junction between lanthanum scandate and potassium tantalate on PbHfO3(001) / an ML model of a dielectric-dependent hybrid + spin-orbit coupling (remark: this method failed a lab check) / VBO (LaScO3 relative to KTaO3): -0.1 eV
junction between β-AlIn0.25Ga0.75O3 and β-In0.25Ga1.75O3 on β-Al0.5Ga1.5O3(−201) / an ML model of a dielectric-dependent hybrid + spin-orbit coupling (remark: this method failed a lab check) / VBO (β-AlIn0.25Ga0.75O3 relative to β-In0.25Ga1.75O3): -0.2 eV
PbSn0.5Ti0.5O3/SrZr0.25Sn0.75O3 on Ba0.5Pb0.5TiO3(001) / an ML model of a dielectric-dependent hybrid + spin-orbit coupling (remark: this method failed a lab check) / VBO (PbSn0.5Ti0.5O3 relative to SrZr0.25Sn0.75O3): 1.4 eV
SrGeO3/KTa0.25Sb0.75O3 on NdScO3(001) / an ML model of a dielectric-dependent hybrid + spin-orbit coupling (remark: this method failed a lab check) / VBO (SrGeO3 relative to KTa0.25Sb0.75O3): 0.7 eV
junction between Ba0.5Sr0.5HfO3 and BaHf0.25Ti0.75O3 on La0.5Y0.5Al0.25Lu0.75O3(001) / an ML model of a dielectric-dependent hybrid + spin-orbit coupling (remark: this method failed a lab check) / VBO (Ba0.5Sr0.5HfO3 relative to BaHf0.25Ti0.75O3): -0.5 eV
junction between β-In0.5Ga1.5O3 and β-Al0.5In0.25Ga1.25O3 on β-Al0.5In0.25Ga1.25O3(010) / an ML model of a dielectric-dependent hybrid + spin-orbit coupling (remark: this method failed a lab check) / VBO (β-In0.5Ga1.5O3 relative to β-Al0.5In0.25Ga1.25O3): 0.0 eV
junction between LaAl0.25Lu0.75O3 and LaGa0.5Sc0.5O3 on SrTiO3(001) / an ML model of a dielectric-dependent hybrid + spin-orbit coupling (remark: this method failed a lab check) / VBO (LaAl0.25Lu0.75O3 relative to LaGa0.5Sc0.5O3): 0.6 eV
junction between potassium niobate and PbZr0.75Ti0.25O3 on K0.5Ag0.5TaO3(001) / an ML model of a dielectric-dependent hybrid + spin-orbit coupling (remark: this method failed a lab check) / VBO (KNbO3 relative to PbZr0.75Ti0.25O3): -0.9 eV
Ca0.5Pb0.5GeO3/PbTiO3 on AgNbO3(001) / an ML model of a dielectric-dependent hybrid + spin-orbit coupling (remark: this method failed a lab check) / VBO (Ca0.5Pb0.5GeO3 relative to PbTiO3): -0.3 eV
junction between SrZr0.75Hf0.25O3 and strontium stannate on La0.5Bi0.5InO3(001) / an ML model of a dielectric-dependent hybrid + spin-orbit coupling (remark: this method failed a lab check) / VBO (SrZr0.75Hf0.25O3 relative to SrSnO3): 0.1 eV
junction between silver niobate and KTa0.5Nb0.5O3 on K0.5Ag0.5TaO3(001) / an ML model of a dielectric-dependent hybrid + spin-orbit coupling (remark: this method failed a lab check) / VBO (AgNbO3 relative to KTa0.5Nb0.5O3): 0.8 eV
junction between β-Al1.25In0.25Ga0.5O3 and β-Al1.25In0.5Ga0.25O3 on β-AlGaO3(001) / an ML model of a dielectric-dependent hybrid + spin-orbit coupling (remark: this method failed a lab check) / VBO (β-Al1.25In0.25Ga0.5O3 relative to β-Al1.25In0.5Ga0.25O3): -0.2 eV
β-In0.5Ga1.5O3/β-Al0.5In0.25Ga1.25O3 on β-Ga2O3(−201) / an ML model of a dielectric-dependent hybrid + spin-orbit coupling (remark: this method failed a lab check) / VBO (β-In0.5Ga1.5O3 relative to β-Al0.5In0.25Ga1.25O3): 0.2 eV
junction between lead titanate and La0.5Bi0.5ScO3 on La0.5Bi0.5AlO3(001) / an ML model of a dielectric-dependent hybrid + spin-orbit coupling (remark: this method failed a lab check) / VBO (PbTiO3 relative to La0.5Bi0.5ScO3): 0.3 eV
KNbO3/NaTa0.5Nb0.5O3 on NaTa0.5Nb0.5O3(001) / an ML model of a dielectric-dependent hybrid + spin-orbit coupling (remark: this method failed a lab check) / VBO (KNbO3 relative to NaTa0.5Nb0.5O3): 0.2 eV
junction between barium titanate and calcium zirconate on AgNbO3(001) / an ML model of a dielectric-dependent hybrid + spin-orbit coupling (remark: this method failed a lab check) / VBO (BaTiO3 relative to CaZrO3): 0.7 eV
Y0.5Bi0.5ScO3/Ba0.5Sr0.5ZrO3 on Sr0.5Pb0.5ZrO3(001) / an ML model of a dielectric-dependent hybrid + spin-orbit coupling (remark: this method failed a lab check) / VBO (Y0.5Bi0.5ScO3 relative to Ba0.5Sr0.5ZrO3): 1.1 eV
β-Ga2O3/β-Al1.25In0.5Ga0.25O3 on β-Al0.25In0.5Ga1.25O3(010) / an ML model of a dielectric-dependent hybrid + spin-orbit coupling (remark: this method failed a lab check) / VBO (β-Ga2O3 relative to β-Al1.25In0.5Ga0.25O3): 0.2 eV
junction between potassium niobate and SrHf0.25Sn0.75O3 on CaTiO3(001) / an ML model of a dielectric-dependent hybrid + spin-orbit coupling (remark: this method failed a lab check) / VBO (KNbO3 relative to SrHf0.25Sn0.75O3): 0.5 eV
junction between Ba0.5Pb0.5TiO3 and lanthanum gallate on SrTiO3(001) / an ML model of a dielectric-dependent hybrid + spin-orbit coupling (remark: this method failed a lab check) / VBO (Ba0.5Pb0.5TiO3 relative to LaGaO3): 1.1 eV
junction between β-Al0.5In0.25Ga1.25O3 and β-AlIn0.5Ga0.5O3 on β-Al2O3(−201) / an ML model of a dielectric-dependent hybrid + spin-orbit coupling (remark: this method failed a lab check) / VBO (β-Al0.5In0.25Ga1.25O3 relative to β-AlIn0.5Ga0.5O3): -0.1 eV
junction between strontium germanate and calcium hafnate on La0.5Bi0.5GaO3(001) / an ML model of a dielectric-dependent hybrid + spin-orbit coupling (remark: this method failed a lab check) / VBO (SrGeO3 relative to CaHfO3): 0.3 eV
junction between calcium stannate and sodium tantalate on KTaO3(001) / an ML model of a dielectric-dependent hybrid + spin-orbit coupling (remark: this method failed a lab check) / VBO (CaSnO3 relative to NaTaO3): -0.6 eV
SrSnO3/SrHfO3 on Sr0.5Pb0.5HfO3(001) / an ML model of a dielectric-dependent hybrid + spin-orbit coupling (remark: this method failed a lab check) / VBO (SrSnO3 relative to SrHfO3): -0.1 eV